Output of a DFT surrogate for possibly hypothetical materials

When Sc(NH3)Cl3(001) (P-1) (from the bulk band edges) is calculated with ML-r2SCAN+rVV10, the electron affinity is 3.4 eV.

When KAs3O8(010) (Cmcm) (from the bulk band edges) is calculated with ML-r2SCAN, the electron affinity is 3.4 eV.

When ScRe2Sb4PO17(101) (P-1) (from the bulk band edges) is calculated with ML-r2SCAN, the electron affinity is 5.1 eV.

We ran ML-HSE06 on La4Y2S9(201) (Pnma) (from the bulk band edges) and found that its electron affinity is 4.2 eV.

When BaNiAs2O7(010) (P-1) (from the bulk band edges) is calculated with ML-r2SCAN+U, the electron affinity is 3.5 eV.

We ran ML-r2SCAN on GaYO3(01-12) (R-3c) (from the bulk band edges) and found that its electron affinity is 1.7 eV.

When Ni4ZrGeO8(211) (F-43m) (from the bulk band edges) is calculated with ML-HSE06, the electron affinity is 2.5 eV.

We ran ML-r2SCAN+rVV10 on the (001) surface of NdAgCl4 (C2/c) (from the bulk band edges) (remark: 4f levels left out) and found that its electron affinity is 3.5 eV.

We ran ML-HSE06 on LaAlTe3(011) (Cmcm) (from the bulk band edges) and found that its electron affinity is 4.4 eV.

When Sr4AlNbO8(111) (Cmmm) (from the bulk band edges) is calculated with ML-r2SCAN, the electron affinity is 1.0 eV.

When Cu2Bi2P3WO15(010) (C2/c) (from the bulk band edges) is calculated with ML-r2SCAN, the electron affinity is 5.1 eV.

We ran ML-HSE06 on the (0001) surface of CsPaAs2 (P63/mmc) (from the bulk band edges) and found that its electron affinity is 0.2 eV.